Learned estimates of DFT results (not calculations):

At the ML-r²SCAN+U level, a (010)-oriented FeCu₃Si₂O₇ surface (#7) shows an ionization energy of 5.4 eV.
According to ML-r²SCAN+U, Na4NiWO6 (P-1) has an effective mass of electrons of 6 m_0.
According to ML-r2SCAN, the neutral O vacancy in AgCuPO₄ (#12) (O-rich regime) has a ΔE_f of 3.3 eV.
At the ML-PBEsol level, Ta2Nb2Al2TcAu2 (P4/nmm) shows a compression modulus of 188 GPa.
At the ML-r²SCAN+rVV10 level, Hf-Zr-O-N glass (cation ratio Hf:Zr = 55:45, N/(N+O) = 0.42) (remark: a learned potential made the glass) shows a mass density of 8.0 g cm⁻³.
At the ML-r2SCAN level, Ra₃YIrO₆ (#167) shows a total (electronic + ionic) dielectric constant of 15.
According to ML-HSE06 with spin–orbit coupling, AlP/GaAs0.4375P0.5625 on In0.3125Al0.6875P(001) (remark: this method failed a lab check) has a barrier height for electrons going from the first layer to the second layer of 0.6 eV.
At the ML-r2SCAN level, KYTi₂Ga₈Pb₂O₂₀ (#31) shows a compression modulus of 96 GPa.